Learned estimates of DFT results.

compound  symmetry  method  predicted band gap [eV]
orthorhombic SrLaAu4  Immm, #71  ML-r2SCAN  0.0